Machine-learning estimates, not calculations

With ML-estimated HSE06, we obtain for Ta on Hf's site next to interstitial Li in monoclinic HfO2 a defect-pair binding energy for Ta_Hf(-1) + Li_i(+1) → Ta_Hf–Li_i(0) of 0.57 eV.
Calculations on the Al-on-O substitution and an interstitial H atom on neighbouring sites in θ-Al2O3 with ML-predicted HSE06 yield a binding energy (positive if they attract) (Al_O(-1) + H_i(+1) → Al_O–H_i(0)) of 2.28 eV.
Calculations on Sn on Al's site next to a vacancy of Al in wurtzite AlN with ML-HSE06 (remark: shallow levels aren't counted) yield a -1/-2 thermodynamic level (from VBM) of 2.4 eV.
Calculations on Fe on the Ga sublattice as a nearest neighbour of Na substituting for Ga in zinc-blende GaAs with surrogate HSE06 yield an energy lowering upon pairing, Fe_Ga(0) + Na_Ga(0) → Fe_Ga–Na_Ga(0) of 0.36 eV.
Calculations on the +1 state of Co atom at an interstitial site in 4H-SiC with estimated HSE06 yield a rate-limiting migration barrier of 2.2 eV.
With surrogate HSE06, we obtain for the nearest-neighbour configuration of Ga substituting for Zr and the C_Zr substitutional defect in monoclinic ZrO2 a binding energy (positive if they attract) (C_Zr(-2) + Ga_Zr(-1) → C_Zr–Ga_Zr(-3)) of 0.25 eV.
Calculations on a nearest-neighbor pair of a Sb atom occupying a Ga site and a S atom occupying a N site in α-GaN with estimated HSE06 yield a binding energy (Fermi level at the conduction band's bottom) of -0.67 eV.
Calculations on substitutional Si on the In site next to the Ba_In substitutional defect in bixbyite In2O3 with ML-estimated HSE06 yield a charge-conserving binding energy for Ba_In(+1) + Si_In(+1) → Ba_In–Si_In(+2) of 0.92 eV.
Calculations on C substituting for Zr next to a Zn atom occupying a Zr site in HfZrO4 (Pc) (an ordered alloy) with ML-predicted HSE06 yield a stabilization energy of the pair in C_Zr(-2) + Zn_Zr(-2) → C_Zr–Zn_Zr(-4) of 0.13 eV.
With surrogate HSE06, we obtain for the nearest-neighbour pair of Zn on the Ga sublattice and the As_O substitutional defect in InGaZnO4 (P2/m) (an ordered alloy) a pair binding energy at total charge +5 of 2.67 eV.
With ML-estimated HSE06, we obtain for the As_O-B_Si complex in alpha-quartz SiO2 (P3221) (remark: shallow levels aren't counted) a +2/+1 ionization level above the VBM of 1.38 eV.
With estimated HSE06, we obtain for the N_Si-Si_i pair in silicon an energy lowering upon pairing, N_Si(0) + Si_i(+1) → N_Si–Si_i(+1) of 3.59 eV.